Output of a DFT surrogate for materials that may not exist

According to ML-r2SCAN with HSE06's shift, a-Ge14Se28S58 (remark: a learned potential made the glass; this method failed a lab check) has a predicted Tauc gap of 2.08 eV.
According to ML-r2SCAN with HSE06's shift, a-Ge25As17Sb9Se49 (remark: a learned potential made the glass; this method failed a lab check) has a predicted Tauc gap of 1.17 eV.
According to ML-r2SCAN with HSE06's shift, a-TaO1.438N0.708 (remark: a learned potential made the glass; this method failed a lab check) has a predicted Tauc gap of 3.40 eV.
At the ML-r2SCAN with HSE06's shift level, amorphous 31.3Ta2O5-50.7TiO2-17.9Bi2O3 (mol%) (remark: a learned potential made the glass; this method failed a lab check) shows a predicted Tauc gap of 4.03 eV.
At the ML-r2SCAN with HSE06's shift level, a-Ga9Te83Se8 (remark: a learned potential made the glass; this method failed a lab check) shows a predicted Tauc gap of 0.57 eV.
According to ML-r2SCAN with HSE06's shift, amorphous Zr oxynitride with 59% N (remark: a learned potential made the glass; this method failed a lab check) has a predicted Tauc gap of 2.82 eV.
At the ML-r2SCAN with HSE06's shift level, amorphous 79TiO2-21SiO2 (mol%) (remark: a learned potential made the glass; this method failed a lab check) shows a predicted Tauc gap of 4.16 eV.
At the ML-r2SCAN with HSE06's shift level, a-Ge32Sb14S32Se22 (remark: a learned potential made the glass; this method failed a lab check) shows a predicted Tauc gap of 1.19 eV.
At the ML-r2SCAN with HSE06's shift level, amorphous 87.1ZrO2-7.5Ta2O5-5.4SiO2 (mol%) (remark: a learned potential made the glass; this method failed a lab check) shows a predicted Tauc gap of 4.98 eV.
According to ML-r2SCAN with HSE06's shift, amorphous Ge3Te57La40 (remark: a learned potential made the glass; this method failed a lab check) has a predicted Tauc gap of 1.82 eV.
At the ML-r2SCAN with HSE06's shift level, amorphous 49.3In2O3-26.9SiO2-17.9WO3-6MgO (mol%) (remark: a learned potential made the glass; this method failed a lab check) shows a predicted Tauc gap of 3.44 eV.
At the ML-r2SCAN with HSE06's shift level, a-Al54As13In6S27 (remark: a learned potential made the glass; this method failed a lab check) shows a predicted Tauc gap of 1.97 eV.